- Cu₃(VO₄)₂ [P1̄], neutral Va_O, oxygen-rich environment: ML-r2SCAN meta-GGA formation enthalpy 2.70 eV
- DyBiSe₃ [R3m], neutral Va_Se, selenium-rich environment: ML-r2SCAN+rVV10 formation enthalpy 2.37 eV
- Ca₂Mn₃O₈ [P6₃mc], neutral Va_O, oxygen-rich environment: ML-r2SCAN meta-GGA formation enthalpy 2.86 eV
- ThW₇Si₁₃N₂₈ [R3], neutral Va_N, nitrogen-rich environment: ML-r2SCAN meta-GGA formation enthalpy 3.33 eV
- ZnCd₅O₆ [C2/m], neutral Va_Cd, cadmium-rich environment: ML-r2SCAN meta-GGA formation enthalpy 4.07 eV
- Sc₃CrO₆ [R3̄], neutral Va_O, oxygen-rich environment: ML-r2SCAN meta-GGA formation enthalpy 6.26 eV
- TlLiMgCdSe₄ [Pc], neutral Va_Tl, thallium-rich environment: ML-r2SCAN meta-GGA formation enthalpy 3.58 eV
- Cu₆Ge [R3̄], neutral Va_Ge, germanium-rich environment: ML-r2SCAN meta-GGA formation enthalpy 1.16 eV
- ZnCr₂Se₄ [Fd3̄m], neutral Va_Cr, chromium-rich environment: ML-r2SCAN meta-GGA formation enthalpy 4.19 eV
- BiSc6S3 [P21/m], neutral Bi vacancy, Bi-rich: ML-r2SCAN+rVV10 formation enthalpy 2.77 eV
- Eu₃In₃Au₄ [I4/mmm], neutral Va_Au, gold-rich environment: ML-r2SCAN meta-GGA formation enthalpy 1.32 eV
- Sc₄In₃Pd₂Ru [I4/mmm], neutral Va_Ru, ruthenium-rich environment: ML-r2SCAN meta-GGA formation enthalpy 1.74 eV